This document contains no calculations or measurements, only machine-learned estimates of what each named method would give. Some random noise has been added.

Property: work of separation; system: Au(111)/NbN(001) (rock salt structure) with S at 2.8 atoms per nm² between film and substrate (remark: this method has passed no lab check, and failed one on pairs that react); ML-r2SCAN+rVV10 value: 0.9 J/m2.
Note that the ML-HSE06 neutral-pair binding energy (positive when the pair is more stable than its separate neutral parts) for a defect pair in bulk 2H-WSe2 with interstitial Ag next to the Te_Se substitutional defect is 0.1 eV.
With exchange and correlation described by ML-r2SCAN, the interfacial segregation energy for amorphous HfO2 on Si3Ge(001) with one Al atom in place of a host Si atom at the interface (remark: an idealized interface; a learned potential made the glass) is about -1.0 eV.
The defect-defect binding energy obtained with ML-HSE06 for the 1NN complex of interstitial Na with the Ga_Ge substitutional defect in SiGe (F-43m) (remark: all defects neutral) is 1.4 eV.
With exchange and correlation described by ML-r2SCAN+rVV10, the work of separation after relaxation for MoO2(100) (tugarinovite structure) coated with Ag(001), with Si impurities at 8.5e14 cm⁻² at the boundary (remark: this method has passed no lab check, and failed one on pairs that react) is about 1.9 J/m².
